{"formula": "CsAl₂Cd₂", "sg": "#139", "case": "(1 0 1) slab", "xc": "ML-r2SCAN+rVV10", "E_surf [J m⁻²]": 0.57}
{"formula": "Si(001)/VP interface, with segregated Be", "xc": "ML-r²SCAN", "energy per unit interface area [J m⁻²]": 1.53}
{"formula": "Sb₂H₄Cl₂Pt", "sg": "#2", "xc": "ML-r2SCAN+rVV10", "hole mass [m0]": 0.82}
{"formula": "(Nd,Sc)Ox-inserted amorphous SiO₂/HfO₂ (inserted cations: 50% Nd, 50% Sc)", "xc": "ML-r²SCAN", "remark": "a learned potential made the glass; this method failed a lab check; the HfO2 is largely crystalline", "ΔVth [V]": -0.381}